CdGaZr has an ML-estimated volume per atom that is 19.31 Å³.
In contrast, WNaK₂F₆ has an ML-estimated mean atomic volume of 15.2 Å³.
"Mg₂TbSi₂","ML-estimated volume per atom","20.4 Å³"
Panel (b): NiH₄Cl₂O₂, room-temperature ML-estimated volume per atom 11.91 Å³.